# Neural-network predictions for real and hypothetical materials (not first-principles results)

Task: estimate the ML-r2SCAN+rVV10 result for 2L-Na2Pd(OH)6 (remark: this method failed a lab check).
Answer: work of separation 0.602 J/m²

Task: estimate the ML-HSE06 result for AgZnBSe3 (No. 4).
Answer: estimated band gap 2.45 eV

Q: What does ML-HSE06 give for CdHo4O7 (Pbcm)?
A: The electronic permittivity is 3.93.

Task: estimate the ML-r2SCAN+rVV10 result for amorphous 50HfO2-43TeO2-7TiO2 (mol%) (remark: a learned potential made the glass).
Answer: density 6.96 g/cm³

Task: estimate the ML-r2SCAN result for YGa on ZnO(0001).
Answer: interface energy -4.80 J/m²

Task: estimate the ML-HSE06 result for C12H13N3O5 (No. 2).
Answer: estimated band gap 3.11 eV

Q: What does ML-r2SCAN+rVV10 with HSE06 band edges give for the cubic CaS (100)/rhombohedral Sr2NI (11-20) interface, lattice match 2?
A: The valence offset (film less substrate) is -1.10 eV.

Q: What does ML-r2SCAN+rVV10 give for C14H15N3O4 (No. 225) (300 K)?
A: The isotopically pure lattice thermal conductivity is 1.48 W/(m K).